Estimates, from a fitted model

Table. ML-estimated dielectric constant.
B3NdO10Sr4, 11
CoDyS3, 18
LaGa2FeO6, 19
Tm2Hf2O7, 31
InO8RbS2, 6.7
Sr3LaP3O12, 10
rhombohedral CaF6Mn [R-3], 5.4
AgTa0.7Nb0.3O3, 360
MnNb2O8Zr, 26
CaNa2O4Ti, 12
HoIrO3, 13
Br3Li5O16W2, 9
Ba2Ce0.018HoTaTe5.4324S0.6036, 23
AsBa2LaO6, 20
Cu2Na7O6Rb, 9
EuNb3O12Sr3, 33
Ca0.95Sr0.05Co0.92Ga0.16Ge1.92O6, 10
FeKO8Se2, 9
Li6CdTePb5O15, 20
FeMnO7Sr4, 16
HfLa8Mg3Ni3O20, 27
EuFe3O6, 19
tetragonal OPSbSr4 [I4mm], 23
orthorhombic MgO2 (magnesium dioxide) [Pna2_1], 6.6
VBr5 (vanadium pentabromide), 6.3
O6Rh2Te, 11
Ti0.85Zr0.15SiO4, 15
Ca5O15Ta4, 36
DyO3Sb, 13
KMnAs2Se7, 12
KLa2BrO3, 15
Lu2Mo3O12, 9